Approximate values from a learned model for known or invented materials

Q: What does ML-DFT-r2SCAN give for PdPtZnGa (F-43m, #216)?
A: The imaginary part of the dielectric constant due to interband transitions at 1 eV is 5.3.

Task: estimate the ML-DFT-r2SCAN result for HfCu4B2OsPd3 (Pnma, #62).
Answer: imaginary part of the dielectric constant due to interband transitions at 1 eV 38